Machine-learning estimates, not calculations

ML-predicted r2SCAN+rVV10 run on CdZnTe2(001) [zincblende (100)]/cubic PbTiO3(100) finished: work of separation = 0.6 J/m2
ML-predicted r2SCAN+rVV10 run on I-4 Ni3P(110) on P4/mmm BaNb4O6(001) finished: work of separation = 1.6 J/m2
ML-predicted r2SCAN+rVV10 run on LaAsTe(001)/KTbS2(10-14) finished: work of separation = 0.8 J/m2
ML-predicted r2SCAN+rVV10 run on ZrNi3(0001)/PrHg(111) finished: work of separation = 2.8 J/m2
ML-predicted r2SCAN+rVV10 run on P213 CoSi(100) on I4/mmm Ba2PbO4(001) (remark: this method failed a lab check: work of separation) finished: work of separation = 2.3 J/m2
ML-predicted r2SCAN+rVV10 run on HgPo(110)/VTc(111) finished: work of separation = 2.8 J/m2
ML-predicted r2SCAN+rVV10 run on NiSb(10-11)/BaSrTi2O6(110) [perovskite (100)] (remark: this method failed a lab check: work of separation) finished: work of separation = 1.5 J/m2
ML-predicted r2SCAN+rVV10 run on LaNi2(111)/PtCoO2(0001) finished: work of separation = 4.7 J/m2
ML-predicted r2SCAN+rVV10 run on P42/mnm MoO2(001) on P-3m1 Li2CeP2(0001) (remark: this method failed a lab check: work of separation) finished: work of separation = 1 J/m2
ML-predicted r2SCAN+rVV10 run on Pm-3m TiTc(110) on Fm-3m NaCl(100) (remark: this method failed a lab check: work of separation) finished: work of separation = 0.3 J/m2
ML-predicted r2SCAN+rVV10 run on Pnma Ir3Si4(100) on Pm-3m Ti3AlN(100) finished: work of separation = 3.4 J/m2
ML-predicted r2SCAN+rVV10 run on ZnGa2S4(100)/CuCl(100) finished: work of separation = 1.1 J/m2